Values estimated by a neural network for real and hypothetical materials.

1. AsF3 [P213]: ML-HSE estimated energy band gap 7.05 eV